# Machine-learning estimates for real and hypothetical materials (not calculations)

Q: What does ML-r²SCAN+rVV10 with HSE06 band edges give for the Ir(100)–PdSe₂ monolayer interface (remark: this method failed a lab check)?
A: The n-type Schottky barrier is 1.02 eV.

Task: estimate the ML-r²SCAN+rVV10 with HSE06 band edges result for the Pb(001)/rock salt-type NaCl(110) interface.
Answer: n-type Schottky barrier 2.81 eV

Task: estimate the ML-r²SCAN+rVV10 result for the (110) ZrMn₂S₄ surface in P4₁22.
Answer: ionization potential 5.58 eV

Task: estimate the ML-r²SCANh result for TiCaSiO₅ in C2/c.
Answer: static εr 49.2

Task: estimate the ML-DFT-r2SCAN result for Ga₅Ho₃O₁₂ in Ia-3d.
Answer: hole eff. mass 5.5 m₀

Q: What does ML-DFT-r2SCAN give for Zn₂SiO₄ in Fd-3m?
A: The modulus of rigidity is 89 GPa.

Task: estimate the ML-r²SCAN+rVV10 with HSE06 band edges result for I4/mmm HfH2(101) on Pm-3m CsPbF3(110) (remark: this method failed a lab check).
Answer: n-type Schottky barrier 0.88 eV

Q: What does ML-r²SCAN+rVV10 with HSE06 band edges give for a trigonal CaCd₂As₂(10-11)/cubic perovskite RbGeI₃(110) stack?
A: The VBO (CaCd₂As₂ − RbGeI₃) is 0.38 eV.

Q: What does ML-DFT-r2SCAN give for Rh3PdGa2 in Pmc21?
A: The bulk modulus K is 208 GPa.

Task: estimate the ML-DFT-r2SCAN result for the Sc₂Pt/InP(001) contact.
Answer: interfacial energy γ -0.73 J m⁻²

Task: estimate the ML-DFT-r2SCAN result for the Pt–P exchange defect in Pt₃P₄ in Pc (charge: 0).
Answer: total energy change on exchanging the positions of two nearby atoms 2.93 eV

Task: estimate the ML-r²SCAN+D3 result for a-Te₆₁Se₂₈Ge₁₁ (remark: a learned potential made the glass).
Answer: form. energy 0.03 eV atom⁻¹